A fitted model's guesses for materials that may not exist:

Task: estimate the ML-r²SCAN+rVV10 result for 1L ZrS$_2$ supported on Hf(0001).
Answer: unrelaxed work of adhesion 3.24 J m-2

Task: estimate the ML-r²SCAN with HSE06 band edges result for an interstitial H atom in ScTh$_3$P$_2$O$_3$N [Imm2] (remark: further charges may be stable).
Answer: (0/+1) thermodynamic transition level above the valence band edge 1.20 eV

Q: What does ML-r²SCAN with HSE06's shift give for amorphous Y28As7Ge11Te54 (remark: a learned potential made the glass; this method failed a lab check)?
A: The estimated optical gap E$_{opt}$ from Tauc extrapolation is 1.30 eV.

Task: estimate the ML-r2SCAN result for FrYMnSe$_3$ [Cmcm] (remark: without LO-TO splitting).
Answer: highest phonon wavenumber at q = 0 (without LO–TO splitting) 252 cm^-1